Please note that all values here are machine-learned estimates of the indicated method's results, not actual calculations or measurements. Some random noise has been added.

For Al at an interstitial site at the interface of IrO2 (rutile type) on Si(111) (remark: an idealized interface), the dopant segregation energy at the ML-r2SCAN level of theory is about -4.09 eV.
In ML-r2SCAN, the segregation energy (final minus initial energy as the dopant leaves the semiconductor interior for the best interface site) associated with YPt2 on Si(110) with substitutional Bi on the Si site at the interface (remark: an idealized interface) is about -1.35 eV.
The segregation energy obtained with ML-r2SCAN for interstitial N at the interface of amorphous Al2Ti2O7 on Si(001) (remark: an idealized interface; a learned potential made the glass) is -0.77 eV.
Q: What is the ML-r2SCAN segregation energy for an extra S atom between lattice sites in the interfacial region of HfRu (relaxed from COD 1538250)/Si(110) (remark: an idealized interface)? A: -3.2 eV.
Within ML-r2SCAN, the segregation energy (dopant energy at the best interface site minus that inside the semiconductor) for the amorphous SiO1.22N0.52/Si(001) heterointerface hosting C substituting for Si (remark: an idealized interface; a learned potential made the glass) comes to -0.63 eV.
In the case of a substitutional Te atom at the interface that Si(110) forms with FeCo2Si (remark: an idealized interface), the bulk-to-interface transfer energy (dopant energy at the best interface site minus that in the semiconductor) from ML-r2SCAN is -1.6 eV.
For reference, the ML-r2SCAN bulk-to-interface transfer energy (dopant energy at the best interface site minus that in the semiconductor) for an extra Ru atom between lattice sites at an interface site in the Zr3Si2 (U3Si2 type)/Ge(111) stack (remark: an idealized interface) is about -3.23 eV.
Based on ML-r2SCAN, the interfacial dopant segregation energy for substitutional Be on the Si site sitting between the CoSi2 film and the Si(111) surface (remark: an idealized interface) is estimated at about -1.7 eV.
Entry for the S_i defect at an interface site in the V3Ge/SiGe(001) stack (remark: an idealized interface): ML-r2SCAN segregation energy per dopant atom = -2.6 eV.
The interface segregation energy (lowest-energy interface site minus semiconductor bulk site) obtained with ML-r2SCAN for interstitial Zr at the buried interface of La5Si3-covered Si(001) (remark: an idealized interface) is -1.65 eV.
Evaluating the segregation energy per atom (most stable interface position minus a position inside the semiconductor) for an interstitial B atom at the junction of IrSi and SiGe(110) (remark: an idealized interface) with ML-r2SCAN gives about -2.4 eV.
In this work, the bulk-to-interface transfer energy (dopant energy at the best interface site minus that in the semiconductor) for the MnSi (FeSi type)/SiGe(001) interface with one Mo atom in an interstitial position (remark: an idealized interface) at the ML-r2SCAN level is -2.43 eV.
Going by ML-r2SCAN, the interface segregation energy (lowest-energy interface site minus semiconductor bulk site) for Mg on a host lattice site in the interfacial region of La3Se4 (relaxed from COD 1537932)/Ge(001) (remark: an idealized interface) should be about -1.9 eV.
Using ML-r2SCAN, we find that the minimum segregation energy (interface minus semiconductor interior, at the most favourable site) for an interface between NiGe (MnP type) and Si(111) containing the Hf_i defect (remark: an idealized interface) is -1.7 eV.
The entry for the Pt (fcc)/SiGe(110) heterointerface hosting a single Pt interstitial (remark: an idealized interface) records the ML-r2SCAN dopant segregation energy (positive if the dopant prefers the semiconductor interior to every interface site) as about -2.4 eV.
With exchange and correlation described by ML-r2SCAN, the segregation energy (negative when the best interface site is more stable than a site inside the semiconductor) for substitutional N on the Si site at an interface site in the NiZn/Si(001) stack (remark: an idealized interface) is about -2.12 eV.
Method: ML-r2SCAN; property: best-site segregation energy (interface minus semiconductor interior); structure: the Mn interstitial at the Si(111) face beneath a layer of ScPt3 (remark: an idealized interface); value: about -1.9 eV.
